# Approximate values from a learned model for known or invented materials

With ML-r2SCAN+rVV10, we obtain for ZrS2(0001) (P-3m1)/ZnS(100) (F-43m), coincidence cell 2 (remark: this method failed a lab check) an interface separation energy of 0.38 J/m2.
Calculations on Co(111) (Fm-3m)/Ti2N(110) (P42/mnm) with ML-r2SCAN+rVV10 (remark: this method failed a lab check) yield an interface separation energy of 4.19 J/m2.
With ML-r2SCAN+rVV10, we obtain for SrMg2As2(0001) (P-3m1)/Pt(100) (Fm-3m) (remark: this method failed a lab check) an interface separation energy of 2.79 J/m2.
Calculations on TiTc(100) (Pm-3m)/KYS2(10-14) (R-3m) with ML-r2SCAN+rVV10 (remark: this method failed a lab check) yield an interface separation energy of 1.77 J/m2.
With ML-r2SCAN+rVV10, we obtain for SrO(100) (Fm-3m)/CsPbBr3(010) (Pnma) (remark: this method failed a lab check) an interface separation energy of 0.65 J/m2.
With ML-r2SCAN+rVV10, we obtain for Im-3m K(110) on P3121 GaPO4(0001) (remark: this method failed a lab check) an interface separation energy of 2.00 J/m2.
Calculations on R3m NiS(10-11) on P2/c GdTaO4(001), fit 2 with ML-r2SCAN+rVV10 (remark: this method failed a lab check) yield an interface separation energy of 0.76 J/m2.
Calculations on PdCoO2(01-12) (R-3m)/Cu2CdSiTe4(001) (I-42m) with ML-r2SCAN+rVV10 (remark: this method failed a lab check) yield an interface separation energy of 0.82 J/m2.
With ML-r2SCAN+rVV10, we obtain for Mg4Nb2O9(0001) (P-3c1)/MgSiN2(010) (Pna21) (remark: this method failed a lab check) an interface separation energy of 1.64 J/m2.
With ML-r2SCAN+rVV10, we obtain for TiAl(110) (P4/mmm)/K2PdCl4(100) (P4/mmm) (remark: this method failed a lab check) an interface separation energy of 0.98 J/m2.
With ML-r2SCAN+rVV10, we obtain for Rb2Se(111) (Fm-3m)/Ca3V2O8(100) (C2/m) (remark: this method failed a lab check) an interface separation energy of 0.50 J/m2.
Calculations on F-43m LiZnN(110) on Fm-3m AgBr(100) with ML-r2SCAN+rVV10 (remark: this method failed a lab check) yield an interface separation energy of 1.07 J/m2.
With ML-r2SCAN+rVV10, we obtain for ErAs(100) (Fm-3m)/Rb2O(100) (Fm-3m), coincidence cell 4 (remark: this method failed a lab check) an interface separation energy of 0.35 J/m2.
Calculations on YIr2(111) (Fd-3m)/SnWO4(100) (Pnna) with ML-r2SCAN+rVV10 (remark: this method failed a lab check) yield an interface separation energy of 2.79 J/m2.
With ML-r2SCAN+rVV10, we obtain for P-3m1 Ge2Sb2Te5(0001) on Pnma Cd2GeAs4(001) (remark: this method failed a lab check) an interface separation energy of 0.34 J/m2.
Calculations on Ni3S2(10-11) (R32)/Ga2O3(0001) (R-3c) with ML-r2SCAN+rVV10 (remark: this method failed a lab check) yield an interface separation energy of 0.82 J/m2.